TaTi4GaN2O9 in P21/c, no. 14 by ML-HSE06 hybrid DFT -> ε∞ 5.9
amorphous Zn0.9Ga0.1O1.05 on monolayer WSe2 by ML-r2SCAN with hybrid band edges (remark: a learned potential made the glass; this method failed a lab check) -> electron barrier height -0.3 eV
Zn2CrPd5Rh in P4/mmm, no. 123 by ML-r2SCAN meta-GGA -> estimated band gap Eg 0.0 eV
RbNbO2F2 in Ama2, no. 40, (010) surface by ML-r2SCAN meta-GGA -> γ_surf 0.3 J/m2